ML-r2SCAN meta-GGA predicts that Al2Mn4Sr3 (space group No. 12) has an incompressibility of 36.1 GPa.